Estimated by a model fitted to DFT

## theta-Al2O3, Zr substituting for Al beside a Mn_Al substitution
surrogate HSE06 results
remark: shallow levels aren't counted
position of the -1/-2 level above the VBM: 6.34 eV

## quartz-type GeO2, Cl_i-H_i complex
ML-estimated HSE06 results
remark: shallow levels aren't counted
transition level above valence band (+2/0): 2.4 eV

## m-HfO2, complex of Fe replacing a Hf atom and Sn on the Hf site
ML-estimated HSE06 results
remark: shallow levels aren't counted
+1/0 thermodynamic level (from VBM): 0.75 eV

## rhombohedral LaAlO3 [R-3c], N at an interstitial site next to the Cr_i defect
surrogate HSE06 results
remark: shallow levels aren't counted
transition level above valence band (-1/-2): 5.33 eV

## wurtzite GaN, Sn_Ga-N_i pair
surrogate HSE06 results
binding energy for Sn_Ga(+1) + N_i(-1) → Sn_Ga–N_i(0): 0.68 eV

## fcc Ag, As(Ag) diffusing via V(Ag)
ML-predicted r2SCAN results
migration enthalpy: 0.67 eV

## C [Fd-3m], Ga-on-C substitution and As at a site normally held by C on neighbouring sites
ML-estimated HSE06 results
neutral binding energy: 3.94 eV

## CoSi2 [Fm-3m], Ta hopping via vacancies, fluorite-type, on Si's site, paired with a vacancy of Si
ML-estimated r2SCAN results
diffusion barrier: 2.23 eV